formula; space group; system; theory; remark; result
a-SiO₂/(In,Al)Ox/a-HfO₂ (In:Al = 75:25 in the interlayer); -; -; ML-r2SCAN; "a learned potential made the glass; this method failed a lab check; the HfO2 is largely crystalline"; threshold shift -0.096 V
intermetallic CrMo₃; R3̄m; -; ML-r2SCAN; -; estimated band gap 0.00 eV
Fe-doped Cu at 600 K; -; -; ML-r2SCAN; -; free energy of segregation to grain boundaries -0.15 eV
lead magnesium chloride PbMg₂Cl₆; P3̄1m; -; ML-r2SCAN; without LO-TO splitting; highest zone-center phonon 316 cm⁻¹
Ag3MoSe4; I-42m; Ag and Mo on each other's sites, charge: 0; ML-r2SCAN; -; energy to exchange two nearby atoms 2.13 eV
monolayer SnO on Au(110); -; -; ML-r2SCAN+rVV10 with HSE06 band edges; this method failed a lab check; electron barrier 1.60 eV
Al-terminated Ti₃AlC₂(0001) covered by Os(0001); -; -; ML-r2SCAN+rVV10; this method failed a lab check; work of separation 4.59 J/m²
PrCaGe3; Cmcm; -; ML-r2SCAN; -; formation energy -0.68 eV per atom